Ti$_2$Pb$_3$O$_7$ (Cmc2$_1$) | ML-DFT (r2SCAN) | ε(0) 88